A fitted model's guesses for materials that may not exist.

Task: estimate the ML-r2SCAN result for Ta2NiGa (Immm).
Answer: largest local spin moment inside an integration sphere 0.5 μ_B

Task: estimate the ML-r2SCAN+U result for Fe$_{11}$Cr$_{12}$La$_{3}$H$_{2}$O$_{40}$ (P1, triclinic).
Answer: largest local spin moment inside an integration sphere 3.9 μ_B

Task: estimate the ML-r2SCAN result for Ag$_{2}$Cu$_{5}$Co$_{10}$Ga$_{3}$ (P$\bar{3}$m1, trigonal).
Answer: largest local spin moment inside an integration sphere 1.9 μ_B

Q: What does ML-r2SCAN give for PuC$_{6}$ (Pm$\bar{3}$m, cubic)?
A: The largest local spin moment inside an integration sphere is 4.5 μ_B.

Q: What does ML-r2SCAN give for Ni$_{5}$CrS (P4/mmm, tetragonal)?
A: The largest local spin moment inside an integration sphere is 2.7 μ_B.

Q: What does ML-r2SCAN give for Mo$_{2}$ZrN$_{4}$ (C2/c, monoclinic)?
A: The largest local spin moment inside an integration sphere is 0.6 μ_B.

Task: estimate the ML-r2SCAN result for In$_{3}$Mn$_{2}$Ge (P6$_{3}$/mmc, hexagonal).
Answer: largest local spin moment inside an integration sphere 3.6 μ_B

Q: What does ML-r2SCAN+rVV10 give for MoIrSeO8 (Ama2)?
A: The largest local spin moment inside an integration sphere is 0.4 μ_B.

Task: estimate the ML-r2SCAN result for MoCaF$_{6}$ (Fm$\bar{3}$m, cubic).
Answer: largest local spin moment inside an integration sphere 1.1 μ_B

Task: estimate the ML-r2SCAN result for Ag$_{4}$FeSc$_{3}$ (P4/mmm, tetragonal).
Answer: largest local spin moment inside an integration sphere 2.9 μ_B

Q: What does ML-r2SCAN give for Mo$_{2}$Fe$_{2}$Mn$_{3}$Sc$_{3}$ (P1, triclinic)?
A: The largest local spin moment inside an integration sphere is 3.0 μ_B.

Q: What does ML-r2SCAN give for Mn$_{3}$BaTe$_{3}$ (P6$_{3}$/m, hexagonal)?
A: The largest local spin moment inside an integration sphere is 4.1 μ_B.

Q: What does ML-r2SCAN give for GdGaO3 (Pm-3m)?
A: The largest local spin moment inside an integration sphere is 6.9 μ_B.

Task: estimate the ML-r2SCAN result for Gd4Hf3O12 (P-1).
Answer: largest local spin moment inside an integration sphere 6.9 μ_B

Task: estimate the ML-r2SCAN+U result for SrCrTe3 (P4/mbm).
Answer: largest local spin moment inside an integration sphere 3.3 μ_B

Q: What does ML-r2SCAN give for VYO$_{4}$ (I4$_{1}$/a, tetragonal)?
A: The largest local spin moment inside an integration sphere is 0.9 μ_B.

Q: What does ML-r2SCAN+U give for Na2NiPd2O6 (C2/m)?
A: The largest local spin moment inside an integration sphere is 1.7 μ_B.

Q: What does ML-r2SCAN give for Sr$_{2}$YZn$_{8}$P$_{4}$IrRh$_{2}$ (Fmmm, orthorhombic)?
A: The largest local spin moment inside an integration sphere is 0.4 μ_B.

Q: What does ML-r2SCAN give for Gd2Mg4CuAu (Fd-3m)?
A: The largest local spin moment inside an integration sphere is 7.2 μ_B.

Task: estimate the ML-r2SCAN result for AlMnP (Cm, monoclinic).
Answer: largest local spin moment inside an integration sphere 2.5 μ_B

Q: What does ML-r2SCAN+rVV10 give for InCu$_{2}$O$_{5}$ (P4mm, tetragonal)?
A: The largest local spin moment inside an integration sphere is 0.5 μ_B.

Task: estimate the ML-r2SCAN result for Rh$_{8}$Fe$_{5}$ (I$\bar{4}$3m, cubic).
Answer: largest local spin moment inside an integration sphere 3.4 μ_B

Task: estimate the ML-r2SCAN+rVV10 result for PaCu$_{2}$K$_{2}$Se$_{4}$ (C2/m, monoclinic).
Answer: largest local spin moment inside an integration sphere 1.0 μ_B

Task: estimate the ML-r2SCAN result for Ru$_{2}$Al (Cmcm, orthorhombic).
Answer: largest local spin moment inside an integration sphere 0.4 μ_B